{"formula": "tetragonal AuS4Sc5", "sg": "I4/m", "xc": "ML-r²SCAN", "interband ε2 (5 eV)": 5.58}
{"formula": "orthorhombic Cu2Mg2Si", "sg": "Fdd2", "xc": "ML-r²SCAN", "interband ε2 (5 eV)": 4.71}
{"formula": "orthorhombic Ga8Na2Te", "sg": "Immm", "xc": "ML-r²SCAN", "interband ε2 (5 eV)": 4.34}
{"formula": "orthorhombic Ge10Li2Pd5Rh3Sr3Zn2", "sg": "Immm", "xc": "ML-r²SCAN", "interband ε2 (5 eV)": 7.14}